Provenance: each value below was estimated by a machine-learned model emulating the named method, and none was calculated or measured. Some random noise has been added.

ML-estimated r2SCAN puts the work of separation for a film of RuAl(110) on In2O3(110) (bixbyite structure) with 8.3e14 Cr atoms per square centimetre at the interface (remark: not checked against measurements) at 2.60 J/m².
Note on Cd(0001) deposited over 7.4 atoms/nm² of P on CoSi(110) (FeSi structure) (remark: this method has passed no lab check, and failed one on pairs that react): work of separation (relaxed separated slabs minus the joined interface, per unit area, with the impurity on its preferred side) with ML-estimated r2SCAN+rVV10 is about 0.89 J/m².
Method: ML-estimated r2SCAN; property: interfacial work of separation; structure: the Cu(111)-on-HfGeO4(001) (scheelite structure) interface carrying C at 0.77 monolayer coverage (remark: not checked against measurements); value: about 0.3 J/m2.
Based on ML-estimated r2SCAN+rVV10, the relaxed separation energy per unit area for the Ba(110)/Ta2Si(112) (CuAl2 structure) interface with 1.81 ML of Ti (remark: this method has passed no lab check, and failed one on pairs that react) is estimated at 1.62 J/m2.
For Cr(110) on rock salt-type VN(110) with P at an areal density of 4.2 nm^-2 where the two meet (remark: not checked against measurements), the work of separation (relaxed, with the impurity staying on whichever surface gives the lower energy) expected from ML-estimated r2SCAN is 2.03 J/m2.
